ML estimates for materials that may not exist (not first-principles results).

We ran ML-r2SCAN on the (02-21) surface plane of Rb2ZrTe3O12 [R-3m] and found that its ionization energy is 5.25 eV.
We ran ML-r2SCAN+rVV10 on the (01-12) surface plane of CdSnF6 [R-3] and found that its ionization energy is 10.13 eV.
When the (001) surface of Li4Mn2NbAlS8 [P-4m2] is calculated with ML-r2SCAN, the ionization energy is 5.10 eV.
When the (011) surface plane of GaSi2BiP2S5 [Pna21] is calculated with ML-r2SCAN+rVV10, the ionization energy is 5.75 eV.
We ran ML-r2SCAN+rVV10 on the (102) surface plane of AgMg2GaSe4 [I-42m] and found that its ionization energy is 5.86 eV.
When the (111) surface of Ac2MgSiO6 [C2/m] is calculated with ML-r2SCAN, the ionization energy is 5.63 eV.
We ran ML-r2SCAN on the (211) surface plane of BaSi2 (barium disilicide) [Pbcm] and found that its ionization energy is 3.27 eV.
We ran ML-r2SCAN on the (011) surface of Gd7LuO12 [I212121] and found that its ionization energy is 4.81 eV.
We ran ML-r2SCAN+rVV10 on the (10-1) surface of Ba2SiTe2S2 [P21/m] and found that its ionization energy is 4.24 eV.
When the (10-1) surface plane of Sc2GeO5 [C2/c] is calculated with ML-r2SCAN+rVV10, the ionization energy is 7.59 eV.
We ran ML-r2SCAN on the (10-14) surface plane of LuZn3P3 [P63/mmc] and found that its ionization energy is 4.49 eV.
When the (100) surface of Rb2Hg2CdS4 [Pbcn] is calculated with ML-r2SCAN+rVV10, the ionization energy is 5.16 eV.
We ran ML-r2SCAN+rVV10 on the (10-14) surface of InAlP2 [R3m] and found that its ionization energy is 5.65 eV.
When the (110) surface of NaAlS2 [I4/mcm] is calculated with ML-r2SCAN, the ionization energy is 4.45 eV.
We ran ML-r2SCAN+rVV10 on the (10-1) surface of KSb2Se4 [P-1] and found that its ionization energy is 4.42 eV.
When the (10-1) surface of C6H10NO5P [P-1] is calculated with ML-r2SCAN+rVV10, the ionization energy is 6.17 eV.
We ran ML-r2SCAN on the (11-1) surface plane of C17H15BrOS [P1] and found that its ionization energy is 5.33 eV.
We ran ML-r2SCAN+rVV10 on the (110) surface plane of MgAs2O6 [P42/mnm] and found that its ionization energy is 8.16 eV.
We ran ML-r2SCAN on the (10-11) surface plane of Sr8V3Cd4Sn9O36 [P-3m1] and found that its ionization energy is 4.09 eV.
When the (100) surface plane of Ba2NbF8 [Pnma] is calculated with ML-r2SCAN, the ionization energy is 3.77 eV.
We ran ML-r2SCAN+rVV10 on the (001) surface plane of Ca2BW2O8(AsO4) [I41/a] and found that its ionization energy is 8.00 eV.
We ran ML-r2SCAN on the (110) surface plane of TlCu3S2 [Pbcn] and found that its ionization energy is 4.42 eV.
When the (01-12) surface of AcRbO2 [R-3m] is calculated with ML-r2SCAN, the ionization energy is 3.02 eV.
When the (11-1) surface plane of Ag3BS3 [C2/c] is calculated with ML-r2SCAN, the ionization energy is 5.51 eV.
We ran ML-r2SCAN on the (10-11) surface plane of Ca3La4O9 [R3] and found that its ionization energy is 4.44 eV.
When the (110) surface plane of C16H14 [C2/c] is calculated with ML-r2SCAN, the ionization energy is 5.28 eV.
When the (010) surface plane of CsK3Ag4H2S5 [C2/c] is calculated with ML-r2SCAN+rVV10, the ionization energy is 4.01 eV.
We ran ML-r2SCAN on the (01-12) surface plane of Si2TeSe [R-3m] and found that its ionization energy is 4.26 eV.
When the (010) surface of BaSO3 [Pm] is calculated with ML-r2SCAN, the ionization energy is 5.68 eV.
When the (10-1) surface plane of LaV3O9 [P21/m] is calculated with ML-r2SCAN, the ionization energy is 7.76 eV.
When the (2-1-13) surface of Ca2Ge7PbO18 [R3] is calculated with ML-r2SCAN+rVV10, the ionization energy is 6.90 eV.
When the (201) surface plane of RuW23N48 [C222] is calculated with ML-r2SCAN, the ionization energy is 5.21 eV.